Estimates, from a fitted model

Columns: ML-estimated direct gap [eV]; ML-estimated thermal conductivity [W/(cm K)]; ML-estimated volume per atom [Å³]
KBaAsS4 = 3.0 0.011 28
Si0.0092As0.0368Ge0.945Sn0.009 = 0.79 0.075 23
As3Ge3Ni = 0.67 0.10 19.2
LaCr7W4O24 = 2.3 0.046 10.8
CdTe2Se5 = 1.3 0.0078 28
Cs3MnO3 = 2.2 0.008 24
Y2Tl2S3O (space group C2/c) = 2.4 0.011 23
O0.8Se0.2 = 4.6 0.033 16.2
Gd0.5Sb1.5Te3 = 0.47 0.009 32
Ge0.34Sn0.66S = 1.4 0.010 23
Mg2SnGeP4 = 2.4 0.09 23
YWN3 = 2.5 0.074 14.3
RbEuVO4 = 2.0 0.027 15.6
In1.7Cu0.19Se2.81 = 1.4 0.017 27
HfPN3 = 3.8 0.09 10.7
LaAg2I5 (space group R-3m) = 2.8 0.0035 37
MgSi3As3 = 1.5 0.055 22
RbSnAs = 0.68 0.014 33
TeH12PdN4Cl6 = 3.0 0.013 13.5
Nd3O5 (space group Pnma) = 5.4 0.031 15.4
Cu2MoP12 = 0.8 0.068 16.7
RbScCl4 = 5.5 0.013 29
Si0.026Ge0.966Bi0.0003Sn0.0077 = 0.9 0.11 23
CeAgS2 = 1.7 0.011 23
MgP2 = 2.3 0.072 22
Sm2AgSbSe5 = 1.4 0.0059 25
orthorhombic GdCoO3 = 2.2 0.055 10.5
Ta0.63Hf0.37N0.5O1.5 = 2.7 0.041 11.3
Ba2NCl = 2.1 0.013 27
ZnGaAlSe4 = 2.9 0.027 24
MgSe3 = 1.9 0.016 24
NaTbSe2 = 3.6 0.025 26